Neural-network predictions

Calculations on CdGaO(BO3) (C2) with ML-r2SCAN yield a clamped-ion permittivity ε_∞ computed with the r2SCAN functional of 3.08.

With ML-r²SCAN+rVV10, we obtain for tetragonal MnPt (101) on cubic CaS (100) (remark: this method failed a lab check) an ideal work of separation of 1.08 J/m².

Calculations on cubic CdTe (110) deposited on monoclinic As2Te3 (001) with ML-r²SCAN+rVV10 with HSE06 band edges yield a valence-band edge of CdTe above that of As2Te3 of -0.38 eV.

Calculations on vacancy-mediated Rh self-diffusion in Rh2CoGe (I4/mmm) (path: the easiest) with ML-r²SCAN on a learned potential's paths yield a migration barrier of 1.98 eV.

Calculations on non-crystalline Si54N32B14 (ρ = 2.056 g/cm³) with ML-r²SCAN+rVV10 (remark: a learned potential made the glass) yield a formation energy relative to the pure elements of -0.35 eV/atom.

Calculations on a HfB2 contact on ZnTe (001) with ML-r²SCAN with HSE06 band edges (remark: this method failed a lab check) yield a barrier height Φ_Bn of 1.06 eV.

With ML-r²SCAN and r²SCAN+rVV10, we obtain for Al18SnSb12Te11 (I41/amd) a high-frequency dielectric constant of 9.0.

With ML-r²SCAN+rVV10 with HSE06 band edges, we obtain for HfSe2 monolayer on an Al (110) electrode (remark: this method failed a lab check) a barrier height Φ_Bn of 0.20 eV.

With ML-r²SCAN+rVV10, we obtain for NdY3S6(102) surface (P21/m) (remark: 4f levels left out) a valence band maximum below the vacuum level of 6.11 eV.

Calculations on MoZn7 (Cm) with ML-r2SCAN yield a heat of formation of 0.01 eV/atom.

With ML-r2SCAN, we obtain for Na6Sr3Ta2O11 (Pmma) a static relative permittivity of 11.1.

With ML-HSE06, we obtain for Ta2Te2O11(10-1) surface (P21/c) (from the bulk band edges) a valence band maximum below the vacuum level of 9.25 eV.

With ML-r²SCAN+rVV10 with HSE06 band edges, we obtain for WSSe monolayer (Se side down) on an Al (110) electrode (remark: this method failed a lab check) a barrier height Φ_Bn of 0.69 eV.

Calculations on Sr2In2Ag3As3Se7 (P2) with ML-r²SCAN+rVV10 yield an estimated band gap E_g of 0.45 eV.

With ML-r²SCAN+U, we obtain for NiSnV4O12 (C2) a shear modulus of 28.8 GPa.

Calculations on a cubic Cu (111) contact on cubic La2O3 (110) with ML-r²SCAN+rVV10 with HSE06 band edges (remark: this method failed a lab check) yield a barrier height Φ_Bn of 2.07 eV.

Calculations on Gd incorporated on the Sr sublattice (GdSr) in Sr3Al3Ge2SbO14 (P321) (in the growth environment that most promotes this defect) with ML-r²SCAN with HSE06 band edges (remark: further charges may be stable) yield a defect formation energy with E_F halfway between the VBM and CBM of -0.20 eV.

Calculations on KHg(SCN)3 (P21/m) with ML-HSE06 yield an estimated band gap E_g of 3.39 eV.

With ML-r2SCAN, we obtain for Zr2IrAl3 (P63/mmc) a plasma frequency of 2.98 eV.

With ML-r2SCAN, we obtain for Na2Te2O5(100) surface (C2/c) (from the bulk band edges) a valence band maximum below the vacuum level of 5.39 eV.

With ML-r²SCAN+U, we obtain for NaCuAuO4 (P-1) a bulk modulus of 55 GPa.

With ML-HSE06, we obtain for RaCa4Mo5O15 (P4/mmm) an estimated band gap E_g of 0.21 eV.

Calculations on the InGaAs (In content 81.25%)/AlAsP (P content 50%) interface, strained to GaSb (001) with ML-HSE06 + SOC (remark: this method failed a lab check) yield a conduction-band edge of AlAs0.5P0.5 above that of In0.8125Ga0.1875As of 0.61 eV.

Calculations on non-crystalline Ta2O5–BaO–TiO2 (72.4 mol% Ta2O5, 19 mol% BaO, 8.6 mol% TiO2) with ML-r²SCAN with HSE06's shift (remark: a learned potential made the glass; this method failed a lab check) yield an estimated E_g (Tauc) of 4.61 eV.